Rough figures, taken from calculations and perturbed at random.

Within approximate HSE06 hybrid DFT, the partition energy (inside Si less inside Si0.75Ge0.25) for interstitial F at the Si/Si0.75Ge0.25(001) interface (incorporated dose: 1.66x10^14 at/cm2) (remark: the alloy is an ordered stand-in) comes to about -0.11 eV.
The approximate r2SCAN meta-GGA value of the unrelaxed work of separation for a film of crystalline TcW on amorphous HfO2 (remark: a learned potential made the glass) is 2.48 J/m².
The predicted unrelaxed work of separation for Tl3Ta on amorphous HfO2 (remark: a learned potential made the glass), using approximate r2SCAN meta-GGA, is 0.85 J/m².
System: In on Hf's site next to N on O's site in monoclinic HfO2 (P21/c); functional: approximate HSE06 hybrid DFT; binding energy (positive if they attract) (In_Hf(0) + N_O(+4) → In_Hf–N_O(+4)): about 1.44 eV.
As for Se in place of As at the interface of In0.5Al0.5As on In0.5Ga0.5As(001) (0.72×10¹⁴ per cm²), the segregation energy (from the interior of In0.5Al0.5As) with approximate r2SCAN meta-GGA comes out at -0.1 eV.
Approximate r2SCAN meta-GGA predicts the migration barrier (in all three dimensions) for Va(Te)-mediated Cl(Te) diffusion in ZnTe (q=+1) to be 2.2 eV.
The value we adopt for the approximate HSE06 hybrid DFT migration barrier (in all three dimensions) of Sn migration by the vacancy mechanism in Sc2O3 (Ia-3, bixbyite, on Sc's site, paired with a vacancy of Sc, charge -2) is 2.4 eV.
Turning to the In0.5Al0.5P/In0.5Ga0.5P(001) interface, the approximate HSE06 hybrid DFT valence band offset (In0.5Al0.5P less In0.5Ga0.5P) amounts to -0.14 eV.
In the case of a Va(O)-H(i) pair in m-HfO2 (remark: the atom fills the vacancy), the transition level below conduction band (+1/-1) from approximate HSE06 hybrid DFT is 0.42 eV.
For interstitial gallium (Ga(i)) diffusion in hexagonal BN (#194, q=+1), the approximate r2SCAN meta-GGA migration barrier (within the (0 0 1) plane) is 0.10 eV.
Going by approximate HSE06 hybrid DFT, the metastable transition level below conduction band (-1/-2) for a Be(Al)-Ge(Al) pair in AlN should be 0.9 eV.
The free energy of segregation to grain boundaries that approximate r2SCAN meta-GGA assigns to Mg in Ag at 750 K is -0.01 eV.
If approximate r2SCAN+rVV10 with HSE06 band edges is used for the monoclinic Al2O3(100)/NdSF(001) heterojunction (remark: 4f levels left out), the resulting valence offset (film less substrate) is about -0.3 eV.
The approximate r2SCAN+rVV10 with HSE06 band edges functional places the electron barrier from the lower sheet into the upper for the 2D heterostructure ZrSSe/PtSeS at about -0.66 eV.
Applied to Sc2Pt/3C-SiC(001) (remark: this method failed its lab check), approximate r2SCAN with HSE06 band edges gives the hole barrier as about 1.60 eV.
